Crystal	Space group	Method	Single-crystal elastic constant C66 [GPa]
Cu2C3Se3	P-1	ML-r²SCAN	21.5
Pb3Hf5	#115	ML-r²SCAN	59.3
Pd3NiLa2Ge4	#115	ML-r²SCAN	22.5
Ir5Au3	Cmmm	ML-r²SCAN	118.2
Ti12ThGe2CN4	#35	ML-r²SCAN	108.1
Sn4CoZr5	#123	ML-r²SCAN	57.0
Ga2AuPt	#12	ML-r²SCAN	47.7
Bi9TaSc2	#123	ML-r²SCAN	21.6
LuY2O4	#139	ML-r²SCAN	83.4
Sr3Ce2C5O15F2	#82	ML-r²SCAN+U	37.5
CoSrGe3	#107	ML-r²SCAN	49.1
Hf6NbBr4	#63	ML-r²SCAN	43.8
LuCr4Al8	I4/mmm	ML-r²SCAN	77.6
HgMg4SrH12F12	#2	ML-r²SCAN+rVV10	22.1
Sr2SnTiO6	P4/mmm	ML-r²SCAN+U	104.9
CaSeGe2O6	#15	ML-r²SCAN+U	31.3
Ca2Ag4GeP3	P-4m2	ML-r²SCAN	23.8
NiCoPO5	#62	ML-r²SCAN+U	60.4
PtGa2Al5NbMg6	#8	ML-r²SCAN	42.9
CaEu2O7B2	#62	ML-r²SCAN+rVV10	46.6
Sn3Pd4RhSr2	#6	ML-r²SCAN	19.1
Pt6HfLa	#123	ML-r²SCAN	89.9
Ba6Ge5OS15	#20	ML-r²SCAN	18.3
ZnP6N12H4	#64	ML-r²SCAN	88.1
C10H11NO4	#2	ML-r²SCAN	8.4
LaY3Pd4	Pm	ML-r²SCAN	30.2
SnCuY2	#11	ML-r²SCAN	45.7
Sc4FeGa3O12	P-1	ML-r²SCAN+U	97.0
NbMgY2Ca2Si4	#115	ML-r²SCAN	57.7
La5HfBa4	#123	ML-r²SCAN	12.3
YPd2GeSc	#107	ML-r²SCAN	49.9
InZrB4	#71	ML-r²SCAN	165.0